Machine-learning estimates for materials that may not exist

At the ML-r2SCAN level, Ca5Si3 on top of Ga2AsP (001) shows an interface energy of -0.8 J/m².
According to ML-r2SCAN+rVV10 with HSE06 band edges, P6422 TaSi2(0001) on R-3m SrNiF6(11-20) (remark: this method failed a lab check) has an electron barrier of 0.5 eV.
According to ML-r2SCAN+rVV10, HgI2 (001) [P4_2/nmc] with an YZn (110) [Pm-3m] overlayer (remark: this method failed a lab check) has a work of separation of 1.7 J/m².
According to ML-r2SCAN, the (07-72) surface of Nb6Fe7Rh in R-3 has a work function of 4.0 eV.
According to ML-r2SCAN+rVV10, amorphous In16Sb19B23Te42 (at.%) (remark: a learned potential made the glass) has a formation energy of -0.1 eV/atom.
According to ML-HSE06, Fe2Ga5K15Po4Ge6 in #1 has an estimated band gap of 1.2 eV.
According to ML-r2SCAN, Ga3CuLa3 in #12 has a resistivity at 300 K of 180 μΩ cm.
According to ML-r2SCAN, Au2Ag19Zn2MgY3Ca3 in #157 has a shear modulus of 22 GPa.
According to ML-r2SCAN with HSE06 band edges, Mg2Y on top of ZnO (0001) (remark: this method failed a lab check) has an electron barrier of -0.1 eV.
At the ML-r2SCAN+rVV10 level, Ni(111) on TiSi(110) (FeB structure) (remark: this method failed a lab check) shows a work of separation of 3.8 J/m².
At the ML-PBEsol level, ScSiSe in #62 shows a formation energy of -1.1 eV/atom.
According to ML-RPBE, TiHf2C3(10-12) in #164 has an adsorption energy of O by RPBE of 0.0 eV.
At the ML-r2SCAN+U+rVV10 on a learned potential's paths level, Cl vacancy hopping in MnH2Cl2 in #2 (ion charge: -1, path: the easiest) shows a migration barrier of 0.7 eV.
At the ML-r2SCAN with HSE06 band edges level, P on Sn's site in ZnSnP2 in I-42d (remark: further charges may be stable) shows a transition level above valence band (+1/0) of 1.3 eV.
At the ML-r2SCAN+rVV10 level, Fm-3m SrF2(111) on Cmcm TiSi2(001), fit 4 (remark: this method failed a lab check) shows a work of separation of 0.7 J/m².
At the ML-r2SCAN+rVV10 level, In6Sb4Te3 in #146 shows an estimated band gap of 0.5 eV.
At the ML-r2SCAN level, Fe6V4O19 in #155 (at T = 300 K) shows an isotopically pure lattice thermal conductivity of 2.4 W/(m K).
According to ML-r2SCAN, LaSc4N4(01-15) in #166 has a surface energy of 1.2 J/m2.
At the ML-r2SCAN+rVV10 with HSE06 band edges level, a Tb (10-10) [P6_3/mmc] contact on BAs (110) [F-43m] (remark: this method failed a lab check; 4f levels left out) shows an electron barrier of 1.3 eV.
According to ML-r2SCAN+rVV10, Fm-3m ErAs(100) on R-3m RbHoO2(10-11) (remark: this method failed a lab check) has a work of separation of 0.6 J/m².
At the ML-r2SCAN level, Zn dissolved in Pt at 500 K shows a free energy of segregation to grain boundaries of 0.0 eV.
At the ML-HSE06 on a learned potential's paths level, Cu_i diffusion in Cu4Se3S in #215 (ion charge: 2, path: the easiest) shows a migration barrier of 0.2 eV.
According to an ML model of the study of adsorption in HSE06+D4 (starting from r2SCAN+rVV10's structures), MgIr2Li2(0001) in #166 has an adsorption energy of O by HSE06+D4 of -0.6 eV.
According to ML-r2SCAN with HSE06 band edges, NiZn on top of Ge (100) (remark: this method failed a lab check) has an electron barrier of 0.5 eV.